Approximate values from a learned model for possibly hypothetical materials (not simulated directly)

[ML-r2SCAN+D3] amorphous Te38Se32As18Ga12 (remark: a learned potential made the glass): predicted bandgap without tail states = 1.1 eV
[ML-HSE06] amorphous Te49As41Si10 (remark: a learned potential made the glass): predicted bandgap without tail states = 1.5 eV
[ML-r2SCAN+D3] amorphous Se75Si18Ga7 (remark: a learned potential made the glass): predicted bandgap without tail states = 1.8 eV
[ML-r2SCAN] amorphous Al59Sr30Ge11 oxide (remark: a learned potential made the glass): predicted band gap including tail states = 3.9 eV
[ML-HSE06] amorphous Ge29Se27As23Te11Ga10 (remark: a learned potential made the glass): predicted bandgap without tail states = 1.7 eV
[ML-r2SCAN+D3] amorphous Se15Ge19Te66 (remark: a learned potential made the glass): predicted bandgap without tail states = 1.0 eV
[ML-HSE06] amorphous Se66As20Ge10Ga4 (remark: a learned potential made the glass): predicted bandgap without tail states = 2.3 eV
[ML-HSE06] amorphous Te53As19Se12Sb10Ge6 (remark: a learned potential made the glass): predicted bandgap without tail states = 1.4 eV
[ML-r2SCAN] amorphous Si0.52La0.48O1.13N0.42 (remark: a learned potential made the glass): predicted band gap including tail states = 3.3 eV
[ML-HSE06] amorphous Ga31Si21Se30Te18 (remark: a learned potential made the glass): predicted bandgap without tail states = 2.1 eV
[ML-HSE06] amorphous Se41Ge38Te12Ga9 (remark: a learned potential made the glass): predicted bandgap without tail states = 1.8 eV
[ML-r2SCAN] amorphous Y53Al39As8 oxide (remark: a learned potential made the glass): predicted band gap including tail states = 4.0 eV